Estimated by a model fitted to DFT

crystal; case; functional; binding energy (positive if they attract) (Sn_Hf(0) + vanadium_i(+2) → Sn_Hf–vanadium_i(+2)) [eV]
m-hafnium oxide; pair made of an interstitial vanadium atom and a Sn atom occupying a Hf lattice site; surrogate HSE06 hybrid DFT; 0.25